Estimates, from a fitted model

# ML-estimated forbidden gap [electron volts]; ML-estimated incompressibility [GPa]; ML-estimated Vickers hardness [GPa]
Co0.67Se1.8S0.2: 0.74 91 5.1
K3BaB5H20: 6.8 16.6 1.19
Zr2N1.88O0.12Se: 2.5 155 9.0
La3Ga0.2In0.8Si0.5Se7: 2.0 53 3.43
CaNb2Bi2O9: 3.6 84 5.5
SrLiAlH6: 3.9 39.5 3.83
Na2.99Li0.01BiO4: 2.6 65 2.41
Mg0.3Hg0.7S: 1.9 55 1.18
Ba2Ag5AuS6: 1.7 44.8 1.21
Li0.92H0.08F: 12.2 62 1.08
Ce3GaS6: 1.9 70 3.76
K2In3NaS6: 3.0 31.6 1.27
Fe4Bi12I9Cl3O18: 1.7 46.8 1.74
Sr2ZnBr2O2: 3.6 49.9 2.48
Na2Pt3Se4: 1.2 35.4 1.57
Hf0.99Fe0.01S2: 2.0 38.1 2.68
CsSr3Bi4Br3O8: 3.3 31.7 2.02
Nd4InGaSe9: 1.9 57 3.43
ZnBHCO4: 4.9 44.4 4.35
ZnI0.2Cl1.8: 5.4 15.8 0.81
Ga0.832In0.168As0.5Sb0.5: 0.63 64 4.46
Ga2FeTe4: 1.0 34.3 2.34
Br4H3HgI2N2: 2.3 12.1 0.55
BaSrCdP2: 1.6 45.5 3.48